Surrogate-model predictions

Crystal  Method  Remark  Ideal work of separation [J/m2]
tetragonal TiAl3(001)/orthorhombic GeSe(001) interface  surrogate r2SCAN+rVV10  this method failed a lab check: work of separation  1.6